Compound & Method & Remark & Result \\
\hline
AlAs0.375P0.625/Al0.9375Ga0.0625P on In0.4375Al0.5625P(001) & ML-HSE06 + SOC & this method failed a lab check & conduction-band edge of Al0.9375Ga0.0625P above that of AlAs0.375P0.625 -0.11 eV \\
TaGe2/GaAs (001) Schottky contact & ML-r²SCAN & - & interfacial energy per unit area (γ_int) 1.21 J m-2 \\
non-crystalline Ca28Sc13Ti9Zr50 & ML-r²SCAN & a learned potential made the glass & mass density 4.00 g/cm^3 \\
Pb (111) contact to ML BiOCl & ML-r²SCAN+rVV10 & - & work per unit area to rigidly separate the interface 0.29 J m-2 \\